Output of a DFT surrogate for real and hypothetical materials (not first-principles results)

| compound | functional | remark | unrelaxed work of separation [J/m²] |
|---|---|---|---|
| TcY on amorphous ZrO2 | ML-DFT-r2SCAN | a learned potential made the glass | 3.8 |
| a-HfSiO4 with a Pd3Tl overlayer | ML-DFT-r2SCAN | a learned potential made the glass | 0.5 |
| a-HfO2 with a largely disordered Tl overlayer | ML-DFT-r2SCAN | a learned potential made the glass | 0.3 |
| crystalline TaTi on amorphous Al2O3 | ML-DFT-r2SCAN | a learned potential made the glass | 3.9 |